A fitted model's guesses for real and hypothetical materials

an ML model of a dielectric-dependent hybrid with spin–orbit coupling predicts that the interface of BiInO₃ with KTaO₃ (substrate: Ba₀.₅Ca₀.₅SnO₃(001)) (remark: this method failed a lab check) has a band offset VBM(BiInO₃) − VBM(KTaO₃) of 0.69 eV.